Machine-learning estimates, not calculations

orthorhombic Mo2C(101) covered by face-centered cubic Rh(110) was studied in ML-r2SCAN+rVV10, where its work of separation equals 5.05 J m⁻².
Within ML-r2SCAN+rVV10, I4/mmm In(001) on Pm-3m Sr3BiN(100) (remark: this method failed a lab check: work of separation) is found to have a work of separation of 1.13 J m⁻².
Within ML-r2SCAN+rVV10, half-Heusler LiAlGe(110) covered by orthorhombic TiSi(110) (remark: this method failed a lab check: work of separation) is found to have a work of separation of 1.64 J m⁻².
Within ML-r2SCAN+rVV10, hexagonal CdSe(10-10) covered by orthorhombic PtSi(011) (remark: this method failed a lab check: work of separation) is found to have a work of separation of 0.93 J m⁻².
Within ML-r2SCAN+rVV10, rhombohedral Sr3P2O8(0001) covered by orthorhombic perovskite LaCrO3(110) is found to have a work of separation of 1.22 J m⁻².
Within ML-r2SCAN+rVV10, tetragonal Zr2Ni(110) covered by hexagonal ScB2(0001) is found to have a work of separation of 7.56 J m⁻².
rhombohedral MgPSe3(0001) covered by hexagonal Nb2GaC(0001) was studied in ML-r2SCAN+rVV10 (remark: this method failed a lab check: work of separation), where its work of separation equals 3.52 J m⁻².
monoclinic InNbO4(010) covered by monoclinic NbAs2(001) was studied in ML-r2SCAN+rVV10 (remark: this method failed a lab check: work of separation), where its work of separation equals 2 J m⁻².
Within ML-r2SCAN+rVV10, SiO2(001) [I-42d] covered by hexagonal Mn5Ge3(10-10) (remark: this method failed a lab check: work of separation) is found to have a work of separation of 1.59 J m⁻².
I4/mmm Pa(110) on P-3m1 SrZn2As2(0001) was studied in ML-r2SCAN+rVV10 (remark: this method failed a lab check: work of separation), where its work of separation equals 2.27 J m⁻².
Within ML-r2SCAN+rVV10, cubic Rb2PtCl6(110) covered by orthorhombic WTe2(001) (remark: this method failed a lab check: work of separation) is found to have a work of separation of 0.2 J m⁻².
P-421c Pd4Se(100) on R-3m RbNdS2(10-14) was studied in ML-r2SCAN+rVV10 (remark: this method failed a lab check: work of separation), where its work of separation equals 1.27 J m⁻².
the B-ended aluminium diboride-structured MgB2(10−14)–Ba(110) interface was studied in ML-r2SCAN+rVV10 (remark: this method has passed no lab check, and failed one on pairs that react), where its work of separation equals 1.59 J m⁻².
Within ML-r2SCAN+rVV10, hexagonal Mg(0001) covered by cubic LaTe(100) is found to have a work of separation of 0.81 J m⁻².
Within ML-r2SCAN+rVV10, cubic ZrIr3(111) covered by tetragonal Mo5Si3(101) is found to have a work of separation of 4.98 J m⁻².
I4/mmm Pt2Si(101) on Pm-3m MgAg(111) was studied in ML-r2SCAN+rVV10, where its work of separation equals 2.55 J m⁻².
F-43m BP(110) on Pm-3m Ca3SnO(110) was studied in ML-r2SCAN+rVV10, where its work of separation equals 1.01 J m⁻².
I4/mmm NbGa3(112) on I-42m NiSi3P4(102) was studied in ML-r2SCAN+rVV10 (remark: this method failed a lab check: work of separation), where its work of separation equals 1.6 J m⁻².
hexagonal Zr(0001) covered by tetragonal Nb3B2(110) was studied in ML-r2SCAN+rVV10, where its work of separation equals 5.1 J m⁻².
Within ML-r2SCAN+rVV10, orthorhombic GeS(001) covered by face-centered cubic Pb(100) (remark: this method failed a lab check: work of separation) is found to have a work of separation of 0.44 J m⁻².
Within ML-r2SCAN+rVV10, anticotunnite Cs2S(001) covered by rhombohedral NiS(11-20) (remark: this method failed a lab check: work of separation) is found to have a work of separation of 0.64 J m⁻².
D0a Cu3Al(001) covered by tetragonal TaP(001) was studied in ML-r2SCAN+rVV10, where its work of separation equals 4.2 J m⁻².
β-Co(111) covered by FeB-type TiB(001) was studied in ML-r2SCAN+rVV10, where its work of separation equals 4.58 J m⁻².
Within ML-r2SCAN+rVV10, the anti-CdI2-structured Nb2C(01−11)–Pd(111) interface (remark: this method has passed no lab check, and failed one on pairs that react) is found to have a work of separation of 4.26 J m⁻².
Within ML-r2SCAN+rVV10, Pm-3m LaSn3(110) on Fd-3m Ge(100) (remark: this method failed a lab check: work of separation) is found to have a work of separation of 1.57 J m⁻².
α-Ta(110) covered by CsCl-type HoRh(110) was studied in ML-r2SCAN+rVV10, where its work of separation equals 3.97 J m⁻².
I4/mmm WSi2(001) on Cmcm ScGe(111) was studied in ML-r2SCAN+rVV10, where its work of separation equals 2.44 J m⁻².
Within ML-r2SCAN+rVV10, trigonal Mg3Sb2(10-11) covered by CaCu5-type ThIr5(0001) (remark: this method failed a lab check: work of separation) is found to have a work of separation of 3.03 J m⁻².
trirutile-type MgTa2O6(101) covered by monoclinic NbAs2(001) was studied in ML-r2SCAN+rVV10 (remark: this method failed a lab check: work of separation), where its work of separation equals 1.09 J m⁻².
cubic Cu3TaS4(110) covered by cubic TaIr3(110) was studied in ML-r2SCAN+rVV10 (remark: this method failed a lab check: work of separation), where its work of separation equals 2.35 J m⁻².
Within ML-r2SCAN+rVV10, Fm-3m Pt(111) on Pnma CaH2(011) (remark: this method failed a lab check: work of separation) is found to have a work of separation of 2.36 J m⁻².
Within ML-r2SCAN+rVV10, tetragonal MoO2(101) covered by cubic Fe4N(110) is found to have a work of separation of 2.34 J m⁻².